# Output of a DFT surrogate for materials that may not exist (not simulated directly)

Calculations on the (10-10) surface of RbCuBr2 [P321] (from the bulk band edges) with ML-r2SCAN+rVV10 yield a VBM depth below vacuum of 4.34 eV.
Calculations on the (1 0 0) surface of FrAgS [P4/nmm, tetragonal] (from the bulk band edges) with ML-r2SCAN+rVV10 yield a VBM depth below vacuum of 3.62 eV.
With ML-r2SCAN+U, we obtain for the (1 1 0) surface of CaMnSi2Se6 [C2/c, monoclinic] (from the bulk band edges) a VBM depth below vacuum of 5.90 eV.
With ML-r2SCAN, we obtain for the (10-10) surface of Ba4SrEr6S3O11 [P-3m1, trigonal] (from the bulk band edges) (remark: 4f levels left out) a VBM depth below vacuum of 4.47 eV.
Calculations on the (101) surface of Mg3(AsO4)2 [P21/c] (from the bulk band edges) with ML-r2SCAN+U yield a VBM depth below vacuum of 8.37 eV.
Calculations on the (11-20) surface of PrNaS2 [P6_3mc, hexagonal] (from the bulk band edges) with ML-HSE06 (remark: 4f levels left out) yield a VBM depth below vacuum of 5.63 eV.
With ML-r2SCAN+rVV10, we obtain for the (1 0 0) surface of molybdenum trioxide [Ama2, orthorhombic] (from the bulk band edges) a VBM depth below vacuum of 8.53 eV.
Calculations on the (1 0 -1) surface of K2MgZnP2 [P1, triclinic] (from the bulk band edges) with ML-r2SCAN+rVV10 yield a VBM depth below vacuum of 2.76 eV.